1. Ga2Pd3MnMoTi (001) surface [No. 67]: ML-r²SCAN specific surface energy 1.68 J/m^2